Machine-learning estimates, not calculations

Crystal, Functional, Remark, Work of separation [J m-2]
P21212 Pd7Se4(010) on P42/nmc ZrO2(100), estimated r2SCAN+rVV10, this method failed a lab check: work of separation, 1.32
orthorhombic Ba₃P₄(100) with a tetragonal Rb₂CaH₄(001) overlayer, estimated r2SCAN+rVV10, -, 0.36
rhombohedral Bi₂Te₃(0001) with a cubic VIr₃(110) overlayer, estimated r2SCAN+rVV10, this method failed a lab check: work of separation, 2.19
rock salt-structured NaF(001) covered by Ni(111), estimated r2SCAN+rVV10, this method failed a lab check: a work of adhesion's change between two substrates, 0.42
hexagonal BaNiO₃(112̄0) with a cubic KI(100) overlayer, estimated r2SCAN+rVV10, -, 0.61
cubic ZrN(100) with a rhombohedral HgIn(112̄0) overlayer, estimated r2SCAN+rVV10, -, 1.32
hexagonal Hf₅Si₃(101̄1) with a cubic Nb(110) overlayer, estimated r2SCAN+rVV10, -, 3.79
rhombohedral LaAlO₃(011̄2) with a tetragonal In₂S₃(001) overlayer, estimated r2SCAN+rVV10, -, 0.96
Immm Nb3B4(001) on P6/mmm HfB2(0001), estimated r2SCAN+rVV10, -, 5.23
hexagonal Si₃N₄(101̄0) with an orthorhombic GdScO₃(001) overlayer, estimated r2SCAN+rVV10, -, 2.84
orthorhombic MoP₂(010) with a cubic Cs(100) overlayer, estimated r2SCAN+rVV10, -, 1.3
cubic YPt₂(111) with a trigonal HfTe₂(0001) overlayer, estimated r2SCAN+rVV10, -, 1.27
Pm-3m ScPt3(100) on Pm-3n V3Si(110), estimated r2SCAN+rVV10, -, 4.99
monoclinic BaBiO₃(010) with a cubic Sc₃InN(110) overlayer, estimated r2SCAN+rVV10, this method failed a lab check: work of separation, 4.26
cubic PtIn₂(111) with a cubic TmTl(111) overlayer, estimated r2SCAN+rVV10, -, 1.98
HfO₂(100) (polar orthorhombic hafnia type) covered by Pb(001), estimated r2SCAN+rVV10, this method failed a lab check: a work of adhesion's change between two substrates, 0.45